These calculated values have been blurred a little, so none is exact.

Turning to Tl_Ge at the GaAs/Ge(110) heterointerface (1.46×10¹⁴ cm⁻²), the approximate r²SCAN energy of segregation from the germanium interior to the interface amounts to about -0.17 eV.
Estimated E_mig for 3D diffusion for Be migration by the vacancy mechanism in BN (F-43m, zinc-blende, on B's site, paired with a vacancy of B, charge -4) (remark: The guest and the vacancy have formal charges of one sign, so they may repel, and be kept together only by the definition) (approximate HSE): 4.0 eV.
The approximate r²SCAN data give the E_bind ((O(C)–V(Si))^-1 from O(C)^0 + V(Si)^-1, energy released on pairing) for O on C's site next to a vacancy of Si in 3C-SiC (F-43m) (remark: v_Si can rearrange into a lower defect) as 4.29 eV.
The approximate HSE data give the metastable E_CBM - E(+3/+2) for the point defect C(O) in cassiterite (O2Sn) as about 1.7 eV.
The approximate HSE result for the energy of segregation from the germanium interior to the interface of Be in place of Ge or Si at the interface of Si0.5Ge0.5 on Ge(001) (1.55×10¹⁴ per cm²) (remark: the alloy is an ordered stand-in) is 0.08 eV.
Method: approximate HSE; property: E_bind (neutral pair from neutral constituents, energy released on pairing); structure: Cl on S's site next to a vacancy of Zn in zinc-blende ZnS (F-43m); value: 3.29 eV.
The approximate PBE0 value of the E_CBM - E(−2/−3) for the B(N)-V(N) associate in hexagonal BN (remark: B_N–v_N(-2) has rearranged away from the named sites; B_N–v_N(-3) has rearranged away from the named sites; B_N–v_N(-3) may not be converged; at or just beyond a band edge in HSE06) is -0.21 eV.
For a system consisting of the Zr(La)-O(i) associate in hexagonal La2O3 (#164), the approximate HSE metastable E_CBM - E(0/−1) is about 4.03 eV.
For the ΔEv (In0.1875Al0.8125As relative to Al0.6875Ga0.3125As) for In0.1875Al0.8125As/Al0.6875Ga0.3125As on GaAs(001), the approximate HSE06 + spin-orbit coupling value is -0.08 eV.
We report the approximate r²SCAN+rVV10 with HSE06 band edges n-type Schottky barrier height for monolayer WSi2N4 on Tl(0001) (remark: this method failed a lab check: a barrier's change between two contacts, against spectra) as about 0.3 eV.
For a system consisting of P63mc GaN(10-10) deposited on Fm-3m ZrO2(111), the approximate r²SCAN+rVV10 with HSE06 band edges ΔEv (GaN relative to ZrO2) is 1.93 eV.
The short answer is that the approximate HSE06 + spin-orbit coupling ΔEv (Si relative to Ge0.875Sn0.125) for the junction between Si and Ge1−xSnx (x = 0.125), strained to Ge (001) is -0.91 eV.
In the case of C migration by the interstitial mechanism in HfZrO4 (Pc, ordered ferroelectric, charge +4), the Em along [1 0 0] from approximate r²SCAN is 0.97 eV.
The approximate HSE result for the E(0/−2) - E_VBM of the Si(Zr)-Sr(Zr) associate in monoclinic O2Zr (#14) (remark: the host may rearrange around Si_Zr–Sr_Zr(0)) is about 1.09 eV.
According to approximate r²SCAN, the GB segregation energy at the energetically preferred site for W with vanadium in solid solution (850 K) equals 0.11 eV.
